Rough figures, taken from calculations and perturbed at random.

Turning to Ni hopping between interstitial positions in cuprite red copper oxide (singly positive, unpaired electrons: 1), the approximate r2SCAN 3D migration energy barrier Em amounts to 0.86 eV.
For migration of the Al(Ta)–V(Ta) pair in WC-type tantalum(III) nitride (remark: 2 of the search's elastic bands or relaxations gave no result, which could hide a lower path), approximate r2SCAN gives the migration barrier within the (0 0 1) plane as 3.31 eV.
The table lists the approximate r2SCAN 3D migration energy barrier Em for Ca migration by the interstitial mechanism in SiGe (F-43m, ordered zinc-blende, charge +2) as about 1.17 eV.
For migration of the Cl(O)–V(O) pair in bixbyite yttrium sesquioxide (triply positive), we find the approximate HSE06 3D migration energy barrier Em to be 1.24 eV.
In this work, the migration energy (Em) parallel to [0 0 1] for migration of the Mg(Hf)–V(Hf) pair in polar orthorhombic hafnium(IV) oxide (net charge -6) (remark: The guest and the vacancy have formal charges of one sign, so they may repel, and be kept together only by the definition) at the approximate r2SCAN level is about 1.9 eV.
Approximate r2SCAN puts the 3D migration energy barrier Em for Zr migration by the interstitial mechanism in LaAlO3 (R-3c, rhombohedral, charge +2, unpaired electrons: 2) (remark: In HSE06 the form with 0 unpaired electrons is 0.20 eV lower, and its own barrier is 2.22 eV) at about 2.0 eV.
